Estimates for ideal, clean interfaces

Crystal  Theory  Remark  Result
orthorhombic NiGe(011) covered by tetragonal CuAu(110)  estimated r2SCAN+rVV10  -  interface separation energy 2.4 J/m²
Imma BaAg2(011) on C2/m Ga2O3(100)  estimated r2SCAN+rVV10  this method failed a lab check: work of separation  interface separation energy 0.8 J/m²
Fm-3m Ir(111) on P4/mmm K2PdCl4(100)  estimated r2SCAN+rVV10  this method failed a lab check: work of separation  interface separation energy 0.4 J/m²
tetragonal NbAs(001) covered by tetragonal ZrSiS(001)  estimated r2SCAN+rVV10  -  interface separation energy 3.5 J/m²
Al3Sc(111) on ThO2(110)  estimated r2SCAN+rVV10  this method failed a lab check: a work of adhesion's change between two substrates  work of interfacial separation per unit area 1 J/m²
cubic MgS(100) covered by cubic Mo3Si(100)  estimated r2SCAN+rVV10  this method failed a lab check: work of separation  interface separation energy 1.2 J/m²
monoclinic Ta2Se3(10-1) covered by tetragonal MoO2(001)  estimated r2SCAN+rVV10  -  interface separation energy 1.1 J/m²
cubic CdSe(111)A covered by cubic TiRu(111)  estimated r2SCAN+rVV10  this method failed a lab check: work of separation  interface separation energy 2.2 J/m²
rhombohedral Al2O3(11-23) covered by tetragonal Hf3Te2(001)  estimated r2SCAN+rVV10  this method failed a lab check: work of separation  interface separation energy 0.5 J/m²
Pmc21 ScAlN2(110) [wurtzite (10-10)] on F-43m InP(110)  estimated r2SCAN+rVV10  -  interface separation energy 1.1 J/m²
rhombohedral Bi2Se3(0001) covered by AlB2-type YbSi2(10-11)  estimated r2SCAN+rVV10  this method failed a lab check: work of separation  interface separation energy 0.5 J/m²
Pmn21 Ag3PS4(100) on I-42d AgAlTe2(101)  estimated r2SCAN+rVV10  -  interface separation energy 0.7 J/m²
trirutile-type MgTa2O6(100) covered by trirutile ZnSb2O6(100)  estimated r2SCAN+rVV10  -  interface separation energy 3.1 J/m²
cubic BaZrO3(100) covered by cubic antiperovskite K3OI(100)  estimated r2SCAN+rVV10  -  interface separation energy 1.8 J/m²
orthorhombic InS(010) covered by rhombohedral Sr2NBr(10-14)  estimated r2SCAN+rVV10  -  interface separation energy 1.1 J/m²
Pm-3m BaMoO3(110) on Ama2 Sr2SnS4(100)  estimated r2SCAN+rVV10  this method failed a lab check: work of separation  interface separation energy 1 J/m²
hexagonal Hf5Ge3(10-10) covered by cubic BaMoO3(110)  estimated r2SCAN+rVV10  -  interface separation energy 2.9 J/m²
orthorhombic IrSi(011) covered by tetragonal SrGa4(103)  estimated r2SCAN+rVV10  -  interface separation energy 2.3 J/m²
cubic Cu3NbS4(110) covered by orthorhombic Ir2Si(001)  estimated r2SCAN+rVV10  this method failed a lab check: work of separation  interface separation energy 1.9 J/m²
cubic LaPt2(110) covered by orthorhombic ZrGe2(010)  estimated r2SCAN+rVV10  -  interface separation energy 2.8 J/m²
NaCl-type PaN(111) covered by hexagonal VB2(10-12)  estimated r2SCAN+rVV10  -  interface separation energy 4 J/m²
Sr(111) on CoSi(001) (FeSi structure)  estimated r2SCAN+rVV10  this method has passed no lab check, and failed one on pairs that react  work of interfacial separation per unit area 2.1 J/m²
cubic PtP2(100) covered by cubic YP(100)  estimated r2SCAN+rVV10  this method failed a lab check: work of separation  interface separation energy 1.7 J/m²
B2 NdHg(111) covered by hexagonal ZrB2(10-11)  estimated r2SCAN+rVV10  -  interface separation energy 2.5 J/m²